{"formula": "CuMgWO4", "sg": "Cmcm", "xc": "ML-r²SCAN", "vibrational free energy at 50 K [meV per atom]": 65.1}
{"formula": "Be(0001)/rutile-structured RuO2(101)", "xc": "ML-r2SCAN+rVV10", "equilibrium interface separation d_eq [Å]": 0.99}